# Estimates from a network trained on simulations for known or invented materials (not first-principles results)

## ordered Sn0.5Ge0.5S [P2_13]
ML-r²SCANh results
static k value: 19.2